Machine-learning estimates, not calculations

ML-predicted HSE predicts that Mg on Zn's site next to P on Ga's site in InGaZnO4 (space group P2/m) (an ordered alloy) has a binding energy (positive if they attract) (between neutral defects) of 0.11 eV.
surrogate HSE predicts that C on O's site next to N on O's site in rutile TiO2 (space group P42/mnm) has a binding energy (positive if they attract) (C_O(0) + N_O(-1) → C_O–N_O(-1)) of 0.72 eV.
surrogate HSE predicts that Ga migration by the interstitial mechanism in Si3N4 (space group P63/m) (β-phase, charge 0) has a migration barrier of 0.26 eV.
estimated r²SCAN gives Co migration by the interstitial mechanism in BN (space group P63/mmc) (hexagonal, charge -1) a migration barrier of 0.23 eV.
estimated HSE gives the Li interstitial neighboring an O self-interstitial in monoclinic HfO2 (space group P21/c, No. 14) (remark: shallow levels aren't counted) a transition level above valence band (+1/-1) of 2.12 eV.
estimated HSE gives an Y substitutional on Ge neighboring a Zn substitutional on Ge in α-quartz GeO2 a binding energy (positive if they attract) (Fermi level at the host's own trapped hole's level) of 0.84 eV.
ML-HSE predicts that a Hf substitutional on In neighboring a Si substitutional on O in cubic In2O3 has a binding energy (positive if they attract) (Hf_In(+1) + Si_O(+2) → Hf_In–Si_O(+3)) of -0.67 eV.
ML-estimated HSE predicts that a Ge substitutional on Ga neighboring the Li interstitial in hexagonal GaN has a binding energy (positive if they attract) (Fermi level at mid-gap) of -0.48 eV.